Estimated by a model fitted to DFT

ML-predicted r2SCAN+rVV10 gives Cmce Ga(111) on P42/mnm CoGa3(100) an ideal work of separation (W<sub>sep</sub>) of 2.01 J m-2.
ML-predicted r2SCAN+rVV10 predicts that Cmcm ZrGe2(001) on I4/mmm Gd2BiO2(103) has an ideal work of separation (W<sub>sep</sub>) of 1.39 J m-2.